Estimates, from a fitted model

For each compound: ML-estimated band gap [eV]; ML-estimated bulk modulus B [gigapascals]; ML-estimated formation enthalpy per atom [eV/atom]; ML-estimated static dielectric constant
Ag0.35Bi0.55I1.95Ir0.05: 1.56 16 -0.37 14.9
VO1.96N0.04: 0.64 180 -2.45 27.4
LiGe2BiSe6: 1.30 32 -0.47 23.3
Sn0.2Ge0.8Se: 1.01 35 -0.32 32.4
Ba0.3Sr2.7W2N6: 1.91 100 -0.96 19.2
CsSmSiSe4: 2.66 22 -1.47 10.6
Pb0.92Ba0.08TiO3: 3.62 77 -2.58 139
HgICl: 3.11 13 -0.53 12.1
Ga2Se1.94S0.06O7: 4.67 40 -1.51 9.0
Ca0.3Ba0.7SO4: 8.09 52 -2.51 9.3
InFe2SbMoO10: 2.00 160 -1.78 18.9
Ho7O5F11: 7.60 130 -4.26 10.8
CsAs3P2S10: 2.52 14 -0.43 11.0
Sr0.7Ca0.3BrF: 6.71 48 -3.37 9.3
Sr3Sb2: 1.20 35 -1.14 17.2
Gd2SeS2 (P-3m1, no. 164): 2.83 67 -2.38 15.7
P2Se1.2S1.8: 2.60 14 -0.20 7.7
BaCa2Cl6: 7.37 31 -2.81 7.7
GaSe0.53Te0.47: 1.70 33 -0.69 10.3
Sr3Ag2Ge2Se8: 1.93 42 -1.10 13.9
H6C2SeOCl2: 3.86 10 -0.38 4.35
BaZnSeF: 2.82 52 -2.40 12.5
Cu0.675Ga0.62Ge0.2044Sn0.1606S2: 1.92 58 -0.66 9.8
YCsTe2 (R-3m, no. 166): 2.46 29 -1.63 11.0